Estimated by a model fitted to DFT

Tb(101̄0) with a Ti₂GaC(0001) overlayer / surrogate r2SCAN+rVV10 / work per unit area to separate the interface into two free surfaces 2.9 J m⁻²
Nb(100) with a FePd(101) overlayer / surrogate r2SCAN+rVV10 / work per unit area to separate the interface into two free surfaces 3.7 J m⁻²
CdBr₂(0001) [4H polytype] with a hexagonal CdS(0001)B overlayer / surrogate r2SCAN+rVV10 / work per unit area to separate the interface into two free surfaces 0.3 J m⁻²
Ba₃P₁₄(010) with a WC(101̄0) overlayer / surrogate r2SCAN+rVV10 (remark: this method failed a lab check: work of separation) / work per unit area to separate the interface into two free surfaces 1.3 J m⁻²
Cs₂Se₃(010) with a Ti₆Ge₅(010) overlayer / surrogate r2SCAN+rVV10 (remark: this method failed a lab check: work of separation) / work per unit area to separate the interface into two free surfaces 1 J m⁻²